formula  theory  remark  formation energy per atom (E_form) [eV per atom]
a-Ti0.45Si0.28Hf0.27O2  ML-r2SCAN+rVV10  a learned potential made the glass  -3.3
amorphous La56Si22Zr14Sc8 oxide  ML-r2SCAN+rVV10  a learned potential made the glass  -3.6
a-C26Ni39Si35 (mass density 3.017 g cm⁻³)  ML-r2SCAN+rVV10  a learned potential made the glass  0.2
a-In0.87Si0.13O1.565  ML-r2SCAN+rVV10  a learned potential made the glass  -2.0
a-Si0.74C0.15N0.11 (mass density 1.991 g cm⁻³)  ML-r2SCAN+rVV10  a learned potential made the glass  0.2
Hf9Ta14W77 metallic glass  ML-r²SCAN  a learned potential made the glass  0.3
a-In0.6Zn0.4O1.3  ML-r2SCAN+rVV10  a learned potential made the glass  -1.7
a-As43S29Te28  ML-r2SCAN+rVV10  a learned potential made the glass  0.0
amorphous Ge53Ga14Ag1Se32  ML-r2SCAN+rVV10  a learned potential made the glass  -0.1
a-Al0.75Hf0.25OxNy (N/(N+O) = 0.08)  ML-r2SCAN+rVV10  a learned potential made the glass  -3.2
amorphous Sb36Te30Se34  ML-r2SCAN+rVV10  a learned potential made the glass  -0.1
amorphous Al75Ta25 oxide  ML-r2SCAN+rVV10  a learned potential made the glass  -3.2
a-Ti0.44Zr0.3Y0.26O1.87  ML-r2SCAN+rVV10  a learned potential made the glass  -3.6
a-Si0.58N0.42 (mass density 2.583 g cm⁻³)  ML-r2SCAN+rVV10  a learned potential made the glass  -0.7
B19Co77Hf4 metallic glass  ML-r²SCAN  a learned potential made the glass  0.0
amorphous B88N12 at 2.198 g/cm³  ML-r2SCAN+rVV10  a learned potential made the glass  0.0